Estimates for ideal, clean interfaces

the orthorhombic Ca2SnO4 (010)/cubic VFeSb (110) interface was studied in estimated r2SCAN+rVV10, where its separation work equals 2.36 J m⁻².

Na(110) on Ni2Si(100) (Co2Si structure) was studied in estimated r2SCAN+rVV10 (remark: this method has passed no lab check, and failed one on pairs that react), where its ideal work of separation (W_sep) equals 1.57 J m⁻².

Fm-3m SrCl2(111) on R-3m KLaS2(10-14) was studied in estimated r2SCAN+rVV10, where its separation work equals 0.37 J m⁻².

Within estimated r2SCAN+rVV10, the monoclinic MoO2 (010)/trigonal SnS2 (0001) interface (remark: this method failed a lab check: work of separation) is found to have a separation work of 0.17 J m⁻².

the hexagonal YCu5 (11-21)/tetragonal FePt (001) interface was studied in estimated r2SCAN+rVV10, where its separation work equals 3.59 J m⁻².

Within estimated r2SCAN+rVV10, Cmcm SnSe(010) on P4mm PbTiO3(210) is found to have a separation work of 0.64 J m⁻².

Within estimated r2SCAN+rVV10, C2/m NbAs2(20-1) on P4/mmm PdHg(110) is found to have a separation work of 1.8 J m⁻².

Within estimated r2SCAN+rVV10, the hexagonal ZrTe (10-11)/monoclinic CaAl4O7 (100) interface (remark: this method failed a lab check: work of separation) is found to have a separation work of 1.12 J m⁻².